Estimated by a model fitted to DFT

estimated r2SCAN+rVV10 run on P42/mnm MoO2(101) on Pm-3m CoAl(100) finished: interface separation energy = 3.81 J/m2
estimated r2SCAN+rVV10 run on Ti(0001) on O-ended PdCoO2(0001) (delafossite structure) (remark: this method has passed no lab check, and failed one on pairs that react) finished: work of interfacial separation per unit area = 6.94 J/m2
estimated r2SCAN+rVV10 run on cubic LaPd₃(110) on an orthorhombic SrSnO₃(001) substrate (remark: this method failed a lab check: work of separation) finished: interface separation energy = 2.45 J/m2
estimated r2SCAN+rVV10 run on RuAl(110) on Ni2Si(101) (Co2Si structure) (remark: this method has passed no lab check, and failed one on pairs that react) finished: work of interfacial separation per unit area = 4.16 J/m2